Be₈Te₇O(11̄2) [P1̄], from the bulk band edges
functional: ML-HSE
ionization potential: 5.59 eV